Rough figures, taken from calculations and perturbed at random

approximate HSE06 predicts that migration of the Sn_{Ga}–v_{Ga} pair in wurtzite gallium nitride (doubly negative) has a migration energy barrier E_m parallel to the (0 0 1) plane of 2.75 eV.
approximate r²SCAN gives diffusion of interstitial Sb in zinc-blende indium phosphide (triply positive) a 3D migration barrier of 0.68 eV.
approximate r²SCAN gives N migration by the interstitial mechanism in ZnS (F-43m) (zinc-blende, charge +1, unpaired electrons: 2) (remark: If the spin changes on the way, to 0 unpaired electrons, the barrier in r2SCAN could be as low as 1.32 eV; If the spin changes on the way, to 0 unpaired electrons, the barrier in HSE06 could be as low as 1.35 eV; In r2SCAN, in the smaller cell, this record's own spin lies at only 1.59 eV at the highest saddle of the path with 0 unpaired electrons) a 3D migration barrier of 1.92 eV.
approximate r²SCAN gives diffusion of interstitial Co in 3C-silicon carbide (singly positive, unpaired electrons: 2) a 3D migration barrier of 2.67 eV.
approximate r²SCAN predicts that Sn migration by the interstitial mechanism in ZnTe (F-43m) (zinc-blende, charge 0) has a 3D migration barrier of 0.52 eV.
approximate r²SCAN gives migration of the Ga_{Ir}–v_{Ir} pair in fcc iridium a 3D migration barrier of 2.89 eV.
approximate HSE06 predicts that migration of the N_{O}–v_{O} pair in bixbyite indium(III) oxide (singly positive) has a 3D migration barrier of 1.54 eV.
approximate r²SCAN predicts that diffusion of interstitial La in zinc-blende boron arsenide (triply positive) (remark: r2SCAN's barrier changed by -0.31 eV from the smaller supercell to the larger, so it may not be converged in the cell's size; The final single points moved r2SCAN's barrier by +0.19 eV, so it depends on the k-points, or on which electronic state a run finds) has a 3D migration barrier of 2.19 eV.